Approximate values from a learned model for known or invented materials

We ran ML-r2SCAN+rVV10 with HSE06 band edges on palladium(001) deposited on cadmium fluoride (111) and found that its barrier height ΦBn is 0.9 eV.
We ran ML-r2SCAN on KCd2AsH2 (Cmcm) and found that its CBM effective mass is 0.21 m_e.
We ran ML-r2SCAN with hybrid band edges on a-Al0.7Y0.3O1.5 in contact with 4H-SiC (remark: a learned potential made the glass; this method failed a lab check) and found that its electron barrier height is 0.8 eV.
We ran ML-r2SCAN on a (10-10) slab of RbZrF5 (P63/m) and found that its surface energy is 0.3 J/m2.